Estimated by a model fitted to DFT

rhombohedral MgAl2Se4(0001) on top of olivine-type Ca2GeO4(100) was studied in ML-estimated r²SCAN+rVV10, where its work of separation (WoS) equals 0.31 J/m². Within ML-estimated r²SCAN+rVV10, cubic ScSb(100) on top of cubic MgPd(100) is found to have a work of separation (WoS) of 2.21 J/m². Fdd2 Sr3P4(100) on F-43m CdS(110) was studied in ML-estimated r²SCAN+rVV10, where its work of separation (WoS) equals 0.8 J/m². trigonal SnS2(0001) on top of rhombohedral SrCN2(11-20) was studied in ML-estimated r²SCAN+rVV10, where its work of separation (WoS) equals 0.39 J/m².